Values estimated by a neural network for real and hypothetical materials (not simulated directly).

Task: estimate the ML-DFT-r2SCAN result for Ga2Mg2N5P (space group Pc) (remark: without LO-TO splitting).
Answer: highest zone-center phonon frequency 913 cm-1

Task: estimate the ML model of the study of a defect (r2SCAN, against HSE06's band edges) result for the Ca_{In} defect in indium nitride (space group P6_3mc) (remark: further charges may be stable).
Answer: defect's formation energy in mid-gap, under the growth that favours it 2.09 eV